Approximate values: calculated results with some random noise added.

Question: For diffusion of interstitial magnesium in hexagonal boron nitride (P6_3/mmc, doubly positive), what is the migration barrier (within the (0 0 1) plane) in approximate DFT (r2SCAN)? Answer: about 0.9 eV.
For a pair made of carbon incorporated on the silicon sublattice and phosphorus incorporated on the silicon sublattice (CSi–PSi) in alpha-quartz silica (P3_221), the binding energy (positive if they attract) (between neutral defects) expected from approximate hybrid DFT (HSE06) is 1.19 eV.
Here the metastable transition level above valence band (-1/-2) for a pair made of magnesium incorporated on the hafnium sublattice and nitrogen incorporated on the oxygen sublattice (MgHf–NO) in monoclinic hafnium oxide is given by approximate hybrid DFT (HSE06) as about 2.36 eV.
The approximate DFT (r2SCAN) functional places the lowest energy found relative to the nearest pair (charge +3, 3.61 Å apart) for a pair made of niobium incorporated on the zirconium sublattice and an oxygen vacancy (NbZr–VO) in monoclinic zirconia at about 0.1 eV.
For model 2 of the Σ5(310) boundary in copper doped with carbon at interstitial position 2, the segregation energy per defect expected from approximate r2SCAN (Ansatz, on a learned potential's structure, mesh ang: 32) is about -0.29 eV.
What does approximate hybrid DFT (HSE06) give for the binding energy (positive if they attract) (between neutral defects) of a pair made of beryllium incorporated on the gallium sublattice and zinc incorporated on the gallium sublattice (BeGa–ZnGa) in gallium nitride? 0.1 eV.
Entry for C on N's site next to C on N's site in beta-Si3N4 (P63/m): approximate hybrid DFT (HSE06) binding energy (positive if they attract) (between neutral defects) = about 2.22 eV.
Question: For vacancy-mediated magnesium diffusion on the aluminum sublattice in aluminum nitride (net charge -4) (remark: The guest and the vacancy have formal charges of one sign, so they may repel, and be kept together only by the definition), what is the upper bound on the migration barrier (in all three dimensions) in approximate DFT (r2SCAN)? Answer: about 2.90 eV.
System: the arsenic impurity in a cavity of the amorphous Ti0.50(Si,Ge)0.50 overlayer at its contact with the Si0.5Ge0.5 substrate (site 3, neighbouring 3 Ti, 2 Ge and 2 Si, sample 17); functional: approximate r2SCAN (VASP, relaxed, force limit: 0.01); shift of the electron barrier: about 0.25 eV.
Estimated migration barrier (in all three dimensions) for vacancy-mediated titanium diffusion on the silver sublattice in silver (approximate DFT (r2SCAN)): about 1.02 eV.
Approximate hybrid DFT (HSE06) | diffusion of interstitial molybdenum in α-quartz germanium dioxide (P3_121, doubly positive, unpaired electrons: 2) | migration barrier (along [0 0 1]) | about 1.2 eV
With the approximate hybrid DFT (HSE06) functional, the binding energy (positive if they attract) (Fermi level at the conduction band's bottom) for Sn on C's site next to interstitial C in C (Fd-3m) (remark: Sn_C–C_i(-2) may not be converged) works out to 3.41 eV.
In approximate PBE0, the transition level above valence band (0/-1) associated with titanium incorporated on the silicon sublattice (TiSi) in β-silicon nitride is about 3.8 eV.
